Machine-learning estimates, not calculations

## monoclinic HfO2, B on Hf's site next to interstitial C
ML-HSE06 results
remark: shallow levels aren't counted
-1/-3 level relative to the VBM: 4.14 eV